Estimates for ideal, clean interfaces

Within estimated r²SCAN+rVV10, SrUO4 (01-12) deposited on Ta3N5 (001) is found to have a W_sep of 1.5 J/m^2.
Within estimated r²SCAN+rVV10, FeCo (110) deposited on SrTl (110) is found to have a W_sep of 2.4 J/m^2.
Rb3AuO (100) deposited on BaMoO4 (001) was studied in estimated r²SCAN+rVV10, where its W_sep equals 0.7 J/m^2.
Cmcm Y3Ge4(001) on Pm-3m Ti3InN(100) was studied in estimated r²SCAN+rVV10, where its W_sep equals 2.6 J/m^2.
Within estimated r²SCAN+rVV10, NiF2 (110) deposited on InGaSb2 (001) [zincblende (100)] is found to have a W_sep of 0.6 J/m^2.
Within estimated r²SCAN+rVV10, Ir2P (111) deposited on GeS (100) (remark: this method failed a lab check: work of separation) is found to have a W_sep of 1.6 J/m^2.
Within estimated r²SCAN+rVV10, TiB (101) deposited on Nb3Te (100) is found to have a W_sep of 4 J/m^2.
V3B4 (110) deposited on Tm (10-11) was studied in estimated r²SCAN+rVV10, where its W_sep equals 3.8 J/m^2.
Within estimated r²SCAN+rVV10, BaSnO3 (100) deposited on CdSnP2 (100) is found to have a W_sep of 1 J/m^2.
Nd2O3 (0001) deposited on cubic GaN (111)A was studied in estimated r²SCAN+rVV10, where its W_sep equals 2.6 J/m^2.
NdCd (100) deposited on InP (100) was studied in estimated r²SCAN+rVV10 (remark: this method failed a lab check: work of separation), where its W_sep equals 2.7 J/m^2.
ZrC (100) deposited on Ca5P3O12F (11-20) was studied in estimated r²SCAN+rVV10 (remark: this method failed a lab check: work of separation), where its W_sep equals 1 J/m^2.
Within estimated r²SCAN+rVV10, TmOI (001) deposited on AlNbO4 (20-1) is found to have a W_sep of 0.2 J/m^2.
Within estimated r²SCAN+rVV10, Ti3AlC2 (0001) deposited on Ta (111) is found to have a W_sep of 3.9 J/m^2.
Within estimated r²SCAN+rVV10, Al (110) deposited on CaMoO4 (101) (remark: this method failed a lab check: work of separation) is found to have a W_sep of 0.9 J/m^2.
Within estimated r²SCAN+rVV10, I4/mcm Ni2B(110) on Pm-3m HoRh(110) is found to have a W_sep of 3.6 J/m^2.
Within estimated r²SCAN+rVV10, RuP2 (101) deposited on TiS2 (0001) is found to have a W_sep of 1 J/m^2.
Within estimated r²SCAN+rVV10, CuAl2 (101) deposited on TiSi2 (111) [Fddd] is found to have a W_sep of 2.6 J/m^2.
Within estimated r²SCAN+rVV10, I23 Bi12SiO20(100) on P4/mmm K2PtCl4(001) is found to have a W_sep of 0.6 J/m^2.
Ca3PN (110) deposited on SrHfO3 (001) was studied in estimated r²SCAN+rVV10, where its W_sep equals 0.8 J/m^2.
Within estimated r²SCAN+rVV10, Nb4AlC3 (0001) deposited on BeTe (110) (remark: this method failed a lab check: work of separation) is found to have a W_sep of 2.1 J/m^2.
Within estimated r²SCAN+rVV10, CaAgP (10-10) deposited on YVO4 (100) is found to have a W_sep of 0.8 J/m^2.
P-3m1 Sc2C(0001) on Pnma SrIn2O4(100) was studied in estimated r²SCAN+rVV10 (remark: this method failed a lab check: work of separation), where its W_sep equals 4.4 J/m^2.
TiB2 (0001) deposited on PtF4 (100) was studied in estimated r²SCAN+rVV10 (remark: this method failed a lab check: work of separation), where its W_sep equals 6.9 J/m^2.